Estimated by a model fitted to DFT

{"formula": "monoclinic HfO2", "case": "single Lu atom replacing Hf immediately neighbouring a single N interstitial", "xc": "estimated HSE06", "binding energy of the pair in charge state 0 [eV]": 0.55}
{"formula": "BN", "sg": "F-43m", "case": "nearest-neighbor pair of a tungsten atom occupying a boron site and carbon on the nitrogen site", "xc": "estimated HSE06", "remark": "shallow levels aren't counted", "charge transition level (0/-1) below the conduction band minimum [eV]": 0.38}
{"formula": "monoclinic ZrO2", "sg": "P21/c", "case": "Ca_Zr-Hf_Zr complex", "xc": "ML-predicted HSE06", "binding energy with pair and constituents neutral [eV]": 0.02}
{"formula": "cubic ZnSe", "case": "Li-on-Zn substitution with an interstitial Ni atom as its nearest neighbour", "xc": "ML-estimated HSE06", "binding energy in the neutral charge state [eV]": 1.72}
{"formula": "rock-salt TiC", "case": "Nb_C-V_C pair", "xc": "surrogate r2SCAN", "migration energy [eV]": 5.3}
{"formula": "C", "sg": "Fd-3m", "case": "Cr_i interstitial beside silicon replacing a carbon atom", "xc": "ML-HSE06", "binding energy (positive if they attract) (Fermi level at mid-gap) [eV]": 0.35}
{"formula": "orthorhombic Si2N2O", "case": "B_Si-S_O pair", "xc": "ML-predicted HSE06", "binding energy of the +2 complex [eV]": 2.95}
{"formula": "zinc-blende InP", "sg": "F-43m", "case": "Cl interstitial as a nearest neighbour of a single Na atom replacing In", "xc": "ML-estimated HSE06", "complex binding energy for total charge 0 [eV]": 1.16}
{"formula": "Ga2O3", "sg": "C2/m", "case": "interstitial B with charge -1, β-phase", "xc": "estimated r2SCAN", "diffusion barrier [eV]": 1.62}
{"formula": "alpha-GaN", "case": "Ga vacancy and the Hf-on-Ga substitution on neighbouring sites", "xc": "ML-estimated HSE06", "remark": "shallow levels aren't counted", "-1/-2 thermodynamic level (from VBM) [eV]": 1.83}
{"formula": "AlAs", "sg": "F-43m", "case": "+4 state of Ge atom at an interstitial site, zinc-blende", "xc": "surrogate r2SCAN", "migration barrier [eV]": 1.97}
{"formula": "TiO2", "sg": "P42/mnm", "case": "interstitial Mn atoms in charge state +3, rutile", "xc": "ML-predicted HSE06", "migration enthalpy [eV]": 1.12}
{"formula": "θ-Al2O3", "case": "S interstitial [+2]", "xc": "ML-predicted r2SCAN", "activation energy for migration [eV]": 0.84}
{"formula": "4H-SiC", "sg": "P63mc", "case": "C on Si's site next to vanadium (V, which isn't a vacancy) on C's site", "xc": "surrogate HSE06 hybrid DFT", "remark": "shallow levels aren't counted", "charge-state transition level (+/0) referenced to the VBM [eV]": 1.6}
{"formula": "2H-MoS2", "sg": "P63/mmc", "case": "K on the Mo sublattice as a nearest neighbour of the V_Mo defect", "xc": "estimated HSE06", "charge-conserving binding energy for K_Mo(0) + v_Mo(0) → K_Mo–v_Mo(0) [eV]": 3.22}
{"formula": "bixbyite Y2O3", "case": "Hf on Y's site next to Li on Y's site", "xc": "ML-predicted HSE06", "binding energy (positive if they attract) (between neutral defects) [eV]": 4.53}